Estimated by a model fitted to DFT

{"formula": "4H-SiC", "sg": "P63mc", "case": "B on Si's site next to Ga on C's site", "xc": "ML-estimated hybrid DFT (HSE06)", "remark": "shallow levels aren't counted", "transition level above valence band (-1/-2) [eV]": 2.35}